Approximate values from a learned model for real and hypothetical materials (not calculations):

[ML-r²SCAN+rVV10] La(111) on YOF(0001) (rhombohedral oxyfluoride structure) (remark: this method failed a lab check): work of interfacial separation per unit area = 0.68 J/m2
[ML-r2SCAN] Ca₂Ag₃Al₄Bi (P4̄m2, tetragonal): plasma energy = 4.63 eV
[ML-r²SCAN+rVV10] ML MoSSe (Se side down) supported on MoSi₂(110): unrelaxed separation energy per unit area = 0.77 J/m2
[ML-r2SCAN] I₅CuSb₃ (P6₃/mcm, hexagonal): G = 5.5 GPa
[ML-r²SCAN with HSE06's shift] amorphous Zr73Si23Hf4 oxide (remark: a learned potential made the glass; this method failed a lab check): estimated Tauc gap energy ET = 5.28 eV
[ML-r²SCAN+rVV10] InCuO₂ (Ima2, orthorhombic), (130) surface, from the bulk band edges: ionisation energy = 4.87 eV
[ML-r²SCAN+rVV10 with HSE06 band edges] P63/mmc Ti2AlN(0001) on R-3m KNdS2(10-14) (remark: this method failed a lab check; 4f levels left out): n-SBH = 0.20 eV
[ML-r2SCAN] Zr₅ZnSb₃ (P6₃/mcm, hexagonal), (112̄2) surface: surface formation energy = 1.42 J/m2
[an ML model of the study of adsorption in HSE06 (starting from r²SCAN's structures)] MnPd₅O (P4/mmm, tetragonal), (102) surface: N adsorption energy (HSE06) = 0.41 eV
[ML-r2SCAN] Y in Cu at 700 K: intergranular segregation free energy = -1.42 eV
[ML-r²SCAN+rVV10] RbPt₂IrSe₆ (C2/m, monoclinic), (201̄) surface: surface formation energy = 0.35 J/m2
[ML-r²SCAN+rVV10] a-Ba₂₄.₄Sr₁₃.₈Te₇.₈O₅₃.₉ (remark: a learned potential made the glass): elastic modulus = 41.1 GPa
[ML-r²SCAN+rVV10] Sr4Si3TeAs5 (C2): electron effective mass m* = 0.50 m_e
[ML-HSE06 with spin–orbit coupling] Si0.65625Ge0.34375/Ge on GaAs(001) (remark: this method failed a lab check): conduction band offset Ec(Ge) − Ec(Si₀.₆₅₆₂₅Ge₀.₃₄₃₇₅) = 0.43 eV
[ML-r2SCAN] ZnSi(VO₄)₂ (I4̄m2, tetragonal): formation energy from the elements = -2.43 eV/atom
[ML-r2SCAN] ordered Hf₀.₂₅Zr₀.₂₅Ti₀.₅O₂ (Cmmm, orthorhombic), single Hf ↔ Ti site swap, charge: 0: antisite pair formation energy (nearby sites) = -0.23 eV
[ML-HSE06] Cs2Sb3 (Fmmm), (110) surface, from the bulk band edges: ionisation energy = 3.01 eV
[ML-r2SCAN] Ag2B2TeO3 (C2), (20-1) surface: surface formation energy = 0.27 J/m2
[ML-HSE06] Ba₂SiSe₄ (P2₁/m, monoclinic), substitutional Al impurity at the Si site (AlSi) (remark: further charges may be stable): (0/+) CTL above the VBM = 0.40 eV
[ML-r²SCAN+rVV10] amorphous SiLaOxNy (Si:La = 55:45, O:N = 40:60) (remark: a learned potential made the glass): energy of formation = -2.19 eV/atom
[ML-r²SCAN with HSE06's shift] amorphous Ta₀.₈₂Al₀.₁₈O₂.₃₂ (remark: a learned potential made the glass; this method failed a lab check): estimated Tauc gap energy ET = 4.74 eV
[ML-r2SCAN] amorphous Al₀.₅₄Si₀.₃₄Ti₀.₁₂O₁.₇₃ (remark: a learned potential made the glass): ΔEf = -3.04 eV/atom
[ML-r²SCAN+rVV10] CdInPS (R3m, rhombohedral): hole effective mass mh* = 0.53 m_e
[ML-r²SCAN+rVV10 with HSE06 band edges] NbAs(103) contact on MgGeO₃(111̄) (remark: this method failed a lab check): n-SBH = 0.90 eV